Compound	Space group	Method	Result
monoclinic C11H11ClN4O2	Cc	ML-r²SCAN+rVV10	effective mass of electrons 8 mₑ
cubic Pd6BaAs	Fm-3m	ML-DFT (r2SCAN)	E_form -0.3 eV per atom
orthorhombic Ga4InZn2MgLa2	Pmmm	ML-DFT (r2SCAN)	shear modulus 43 GPa
cubic SnK2Cl6	Fm-3m	ML-hybrid DFT (HSE06)	high-frequency relative permittivity 2.7